Note: every value here is a machine-learned estimate of the named method's result; none was calculated or measured. Some random noise has been added.

Estimated interfacial work of separation for a film of Ru(0001) on rutile-type RuO2(110) with H impurities at 1.2e15 cm⁻² at the interface (remark: this method has passed no lab check, and failed one on pairs that react) (ML-r2SCAN+rVV10): about 1.2 J/m².
This section concerns Mo(110) on berlinite-type AlPO4(10-12) with 10.4 atoms of H per square nanometre where the two meet (remark: not checked against measurements), whose work of adhesion (energy per area to part the interface into relaxed surfaces, leaving the impurity where the energy is lower) in ML-r2SCAN is 0.57 J/m2.
The ML-r2SCAN work of separation (relaxed, with the impurity staying on whichever surface gives the lower energy) for an overlayer of Cu(111) on B-ended CuAl2-type Mo2B(001) with S impurities at 1.1e15 cm⁻² at the buried interface (remark: not checked against measurements) is 1.0 J/m2.
According to ML-r2SCAN, the film-substrate work of separation (including relaxation, with the impurity remaining on the surface where it is more stable) for the Ag(001)/C40-type TaSi2(11-21) interface with S impurities at 1.3e15 cm⁻² (remark: not checked against measurements) equals 0.4 J/m2.
The ML-r2SCAN+rVV10 number for the film-substrate work of separation (including relaxation, with the impurity remaining on the surface where it is more stable) of Os(0001) on corundum-type Al2O3(0001) with 8.9e14 Cl atoms per square centimetre trapped beneath the film (remark: this method failed a lab check: a work of adhesion's change between two substrates) is 0.8 J/m².
The relaxed work of separation (impurity left on the energetically preferred surface) for the Mg(0001)/rock salt-type ZrC(001) junction incorporating 4.9e14 atoms/cm² of C (remark: this method has passed no lab check, and failed one on pairs that react), according to ML-r2SCAN+rVV10, is about 1.4 J/m².
For the work of separation after relaxation for fluorite-type ThO2(110) coated with TiN(001), with C at an areal density of 12.8 nm^-2 at the boundary (remark: not checked against measurements), the ML-r2SCAN value is about 0.18 J/m2.
The short answer is that the ML-r2SCAN+rVV10 relaxed adhesion energy (work per area to split the interface, minimized over which surface keeps the impurity) for the RuAl(110)/YB2(10-11) (aluminium diboride structure) interface after the addition of 1/4 ML of O (remark: this method has passed no lab check, and failed one on pairs that react) is 2.04 J/m2.
Question: For an interface holding 7.9 atoms/nm² of Cl between Nb(110) and HfO2(210) (polar orthorhombic hafnia structure) (remark: not checked against measurements), what is the film-substrate work of separation (including relaxation, with the impurity remaining on the surface where it is more stable) in ML-r2SCAN? Answer: about 0.23 J/m².
The ML-r2SCAN+rVV10 result for the work of separation of Mo(110)/Sr-ended SrHfO3(101) (orthorhombic perovskite structure) with 0.33 ML of F between film and substrate (remark: this method failed a lab check: a work of adhesion's change between two substrates) is 1.0 J/m2.
The table lists the ML-r2SCAN work of adhesion (energy per area to part the interface into relaxed surfaces, leaving the impurity where the energy is lower) for In(101) on CeO2(111) (fluorite structure) with an amount of F equivalent to 0.67 ML where the two meet (remark: not checked against measurements) as 1.3 J/m2.
The entry for Pb(111) on V-ended V2AlC(0001) (211 MAX structure) with 1.1e15 F atoms per square centimetre trapped beneath the film (remark: not checked against measurements) records the ML-r2SCAN interfacial work of separation (both surfaces relaxed, impurity retained by the one that binds it more strongly) as 0.4 J/m².
